# Approximate values from a learned model for materials that may not exist

According to ML-r2SCAN+rVV10, the paratellurite-type TeO2(100)/TiN(001) interface (remark: this method failed a lab check) has a separation work of 1.35 J/m^2.
According to ML-r2SCAN+rVV10, the BaO-terminated cubic perovskite-type BaSnO3(001)/Co(0001) interface (remark: this method failed a lab check) has a separation work of 0.87 J/m^2.
According to ML-r2SCAN+rVV10, the Si-terminated caesium chloride-type RuSi(111)/Ir(111) interface (remark: this method failed a lab check) has a separation work of 3.91 J/m^2.
According to ML-r2SCAN+rVV10, the antifluorite-type Na2O(111)/Be(0001) interface (remark: this method failed a lab check) has a separation work of 0.60 J/m^2.
According to ML-r2SCAN+rVV10, the fluorite-type CoSi2(111)/NiAl(110) interface (remark: this method failed a lab check) has a separation work of 3.07 J/m^2.
At the ML-r2SCAN+rVV10 level, CoAl(110) on Ti2N(110) (anti-rutile structure) (remark: this method failed a lab check) shows a separation work of 3.21 J/m^2.
According to ML-r2SCAN+rVV10, W(110) on Ta2O5(111) (B-type pentoxide structure) (remark: this method failed a lab check) has a separation work of 1.83 J/m^2.
According to ML-r2SCAN+rVV10, V(110) on Mo2B(101) (CuAl2 structure) (remark: this method failed a lab check) has a separation work of 5.43 J/m^2.
According to ML-r2SCAN+rVV10, the CrB-type YSi(010)/Ag(001) interface (remark: this method failed a lab check) has a separation work of 1.82 J/m^2.
According to ML-r2SCAN+rVV10, the Ca-terminated orthorhombic perovskite-type CaTiO3(010)/CuAu(101) interface (remark: this method failed a lab check) has a separation work of 0.89 J/m^2.
According to ML-r2SCAN+rVV10, the zircon-type ScPO4(100)/TiAl(101) interface (remark: this method failed a lab check) has a separation work of 0.92 J/m^2.
At the ML-r2SCAN+rVV10 level, Cd(0001) on TiSi-ended Ti5Si3(10−11) (Mn5Si3 structure) (remark: this method failed a lab check) shows a separation work of 1.89 J/m^2.
At the ML-r2SCAN+rVV10 level, the scheelite-type LiYF4(101)/TiN(001) interface (remark: this method failed a lab check) shows a separation work of 0.71 J/m^2.
At the ML-r2SCAN+rVV10 level, the B-terminated aluminium diboride-type ScB2(0001)/Sn(100) interface (remark: this method failed a lab check) shows a separation work of 2.37 J/m^2.
According to ML-r2SCAN+rVV10, the ThH2-type Pt2Si(112)/Mo(110) interface (remark: this method failed a lab check) has a separation work of 4.24 J/m^2.
According to ML-r2SCAN+rVV10, the X1 oxyorthosilicate-type La2SiO5(100)/NiAl(110) interface (remark: this method failed a lab check) has a separation work of 1.10 J/m^2.
At the ML-r2SCAN+rVV10 level, the SrO-terminated cubic perovskite-type SrTiO3(001)/Ni(001) interface (remark: this method failed a lab check) shows a separation work of 1.19 J/m^2.
At the ML-r2SCAN+rVV10 level, Re(0001) on Si2N2O(010) (sinoite structure) (remark: this method failed a lab check) shows a separation work of 2.50 J/m^2.
According to ML-r2SCAN+rVV10, the fluorite-type CaF2(111)/NiAl(110) interface (remark: this method failed a lab check) has a separation work of 0.44 J/m^2.
According to ML-r2SCAN+rVV10, the cubic perovskite-type KTaO3(110)/Co(0001) interface (remark: this method failed a lab check) has a separation work of 1.15 J/m^2.
According to ML-r2SCAN+rVV10, Pt(001) on CaF2(110) (fluorite structure) (remark: this method failed a lab check) has a separation work of 0.61 J/m^2.
At the ML-r2SCAN+rVV10 level, the antifluorite-type Li2O(111)/Cd(0001) interface (remark: this method failed a lab check) shows a separation work of 0.45 J/m^2.
At the ML-r2SCAN+rVV10 level, the rutile-type IrO2(101)/Cr(110) interface (remark: this method failed a lab check) shows a separation work of 4.45 J/m^2.
According to ML-r2SCAN+rVV10, W(110) on In2O3(01−12) (corundum structure) (remark: this method failed a lab check) has a separation work of 2.94 J/m^2.